Estimates, from a fitted model

Columns: ML-estimated thermal conductivity κ [W/(m K)]; ML-estimated volume per atom [Å³ per atom]; ML-estimated bulk modulus [GPa]; ML-estimated Debye characteristic temperature [K]
MnPt$_{2}$ = 51, 14.7, 202, 300
Ni0.3Cu0.7O = 6.2, 9.8, 114, 400
La$_{0.99}$Y$_{0.01}$VO$_{4}$ (space group I4$_{1}$/amd) = 7.9, 14.9, 104, 370
MgSi$_{0.97}$Ge$_{0.03}$N$_{2}$Yb$_{0.02}$O$_{0.03}$ = 17, 10.8, 181, 860
Ag$_{3}$SbP$_{4}$ = 0.9, 20, 62, 230
CsBiTe$_{2}$ = 0.57, 40, 26.2, 150
Zr2.72Ge1.28 = 28, 19.9, 125, 400
Cd0.82Zn0.18Te = 2.4, 32, 42.2, 170